Li2MgNb4O8 (R-3m), (10-11) slab, from the bulk band edges by ML-HSE → ionization energy 3.89 eV
O-terminated diamond (001)/NiP interface by ML-r²SCAN → γ_int -0.90 J/m^2
Ga2Ge2Mo3ReRh (Pm) by ML-r²SCAN → ΔH_f -0.12 eV atom⁻¹
AlGe (Cmmm) by ML-r2SCAN, from the Fermi surface → direction-averaged plasma frequency 6.96 eV